Machine-learning estimates for known or invented materials.

Crystal	Space group	Method	Electronic polarisability [Å³ per formula unit]
SrCr2O5	Pmmn	ML-r2SCAN+U and HSE06	13.1